Surrogate-model predictions

cubic GaP (111)A covered by cubic GaAs (111)B by surrogate r2SCAN+rVV10 => interfacial work of separation 2.6 J/m²
orthorhombic IrGe (001) covered by orthorhombic Pd2B (101) by surrogate r2SCAN+rVV10 => interfacial work of separation 2.9 J/m²
tetragonal Co2B (101) covered by trigonal HfTe2 (0001) by surrogate r2SCAN+rVV10 => interfacial work of separation 1 J/m²
cubic HfPdSn (100) covered by cubic Ca (100) by surrogate r2SCAN+rVV10 (remark: this method failed a lab check: work of separation) => interfacial work of separation 1.9 J/m²